These calculated values have been blurred a little, so none is exact

Crystal	Symmetry	System	Theory	Remark	Result
zinc-blende SiGe	-	V_Si-V_Si complex, an ordered alloy	approximate HSE06	v_Si–v_Si(0) can rearrange into a lower defect; v_Si–v_Si(-2) can rearrange into a lower defect; v_Si–v_Si can rearrange into a lower defect	transition level below conduction band (0/-2) 0.34 eV
HfSiO4	I41/amd	nearest-neighbour configuration of a vacant O site and the V_Hf defect	approximate HSE06	the host may rearrange around v_Hf–v_O(+3); v_Hf–v_O(+3) may not be converged; the host may rearrange around v_Hf–v_O(+2)	+3/+2 thermodynamic level below the CBM 6.64 eV
CaF2	Fm-3m	complex of the La-on-Ca substitution and the Na_Ca substitutional defect at nearest-neighbour separation	approximate HSE06	-	+1/0 thermodynamic level below the CBM 8.24 eV
zinc-blende GaP	F-43m	1NN complex of O substituting for P with a single Ga vacancy	approximate HSE06	-	charge transition level (0/-1) below the conduction band minimum 1.51 eV
α-GaN	-	N_i defect as a nearest neighbour of H at an interstitial site	approximate HSE06	-	+1/0 thermodynamic level below the CBM 1.65 eV
diamond cubic Si	Fd-3m	Bi_Si-Se_Si complex	approximate HSE06	-	depth of the +1/0 level below the CBM 0.54 eV
MgO	Fm-3m	nearest-neighbor pair of a missing O atom and substitutional Ga on the Mg sublattice	approximate HSE06	-	energy of the +1/0 transition below the conduction band bottom 0.79 eV
4H-SiC	P63mc	B_Si substitution next to an extra, interstitial H atom	approximate HSE06	at or just beyond a band edge in HSE06	distance of the -1/-2 level below the conduction band -0.19 eV
wurtzite AlN	-	C on N's site next to Ti on Al's site	approximate HSE06	at or just beyond a band edge in HSE06	E_C − ε(-1/-2) -0.31 eV
HfZrO4	Pc	nearest-neighbor pair of N at an O site and substitutional F on the O sublattice, an ordered alloy	approximate HSE06	the host may rearrange around F_O–N_O(+6); F_O–N_O(+6) may not be converged	transition level below conduction band (+6/+4) 4.15 eV
diamond-cubic Ge	-	1NN complex of Sb on the Ge sublattice with the Ge vacancy	approximate HSE06	-	energy of the -2/-3 transition below the conduction band bottom 0.5 eV
h-BN	-	first-neighbour pair formed by C on the N sublattice and substitutional B on the N site	approximate HSE06	-	energy of the -1/-2 transition below the conduction band bottom 0.98 eV